README: all listed values are machine-learned estimates of what the stated method would give and should not be cited as calculations or measurements. Some random noise has been added.

Next is indium substituting for Si placed at the a-Sc$_{0.6}$La$_{0.4}$O$_{1.5}$-on-Si(001) interface (remark: an idealized interface; a learned potential made the glass), where ML-estimated r2SCAN puts the segregation energy (negative when the best interface site is more stable than a site inside the semiconductor) at -0.3 eV.
The ML-estimated r2SCAN data give the interfacial segregation energy for sulfur at a site normally held by Si at the SiGe(001) face beneath a layer of a-La$_{0.6}$Sc$_{0.4}$O$_{1.5}$ (remark: an idealized interface; a learned potential made the glass) as about -1.3 eV.
The ML-estimated r2SCAN number for the dopant segregation energy (best interface site relative to the semiconductor interior, negative if the interface is preferred) of a single sodium interstitial at the plane of contact between Zr$_{5}$Si$_{3}$ (Mn5Si3 type) and Ge(110) (remark: an idealized interface) is -1.3 eV.
The ML-estimated r2SCAN functional places the bulk-to-interface segregation energy for antimony on the Si sublattice at the interface between V$_{3}$Ge and SiGe(110) (remark: an idealized interface) at about -1.2 eV.
The table lists the ML-estimated r2SCAN segregation energy for the N_Si substitutional defect sitting between the a-Hf$_{0.6}$Mg$_{0.4}$O$_{1.6}$ film and the Si(001) surface (remark: an idealized interface; a learned potential made the glass) as -1.1 eV.
ML-estimated r2SCAN | one antimony atom in place of a host Si atom located at the SiGe(001)/Ru$_{2}$Si boundary (remark: an idealized interface) | solute segregation energy (energy with the dopant at its preferred interface site less that with it in the semiconductor) | about -0.8 eV
The best-site segregation energy (interface minus semiconductor interior) obtained with ML-estimated r2SCAN for one carbon atom in place of a host Si atom in the interfacial region of Sn (white tin)/Si(111) (remark: an idealized interface) is -0.5 eV.
Evaluating the minimum segregation energy (interface minus semiconductor interior, at the most favourable site) for tin occupying one Si site located at the Si$_{3}$Ge(001)/a-Al$_{0.5}$Ca$_{0.5}$O$_{0.91}$N$_{0.23}$ boundary (remark: an idealized interface; a learned potential made the glass) with ML-estimated r2SCAN gives about 0.1 eV.
The value we adopt for the ML-estimated r2SCAN segregation energy (minimum dopant energy over interface sites minus its energy within the semiconductor) of an extra platinum atom between lattice sites at the Si(001) face beneath a layer of a-Y$_{0.8}$Sr$_{0.2}$O$_{1.4}$ (remark: an idealized interface; a learned potential made the glass) is -0.4 eV.
In this work, the segregation energy (energy change on moving the dopant from inside the semiconductor to its most stable interface site) for one boron atom in an interstitial position at an interface site in the Sc$_{2}$Sb/SiGe(001) stack (remark: an idealized interface) at the ML-estimated r2SCAN level is -3.1 eV.
Based on ML-estimated r2SCAN, the interface segregation energy (lowest-energy interface site minus semiconductor bulk site) for the Al_i defect at an interface site in the Ni$_{3}$Si/SiGe(001) stack (remark: an idealized interface) is estimated at about -2.9 eV.
ML-estimated r2SCAN puts the minimum segregation energy (interface minus semiconductor interior, at the most favourable site) for a single nitrogen atom replacing Ge at the junction of TaGe$_{2}$ and Ge(110) (remark: an idealized interface) at -2.4 eV.
Note on an interstitial aluminum atom at the junction of a-Ti$_{0.8}$Zr$_{0.2}$O$_{2}$ and Ge(001) (remark: an idealized interface; a learned potential made the glass): segregation energy per atom (most stable interface position minus a position inside the semiconductor) with ML-estimated r2SCAN is -5.7 eV.
Property: best-site segregation energy (interface minus semiconductor interior); system: the Ti/Ge(110) interface with a substitutional carbon atom (remark: an idealized interface); ML-estimated r2SCAN value: about -1.8 eV.
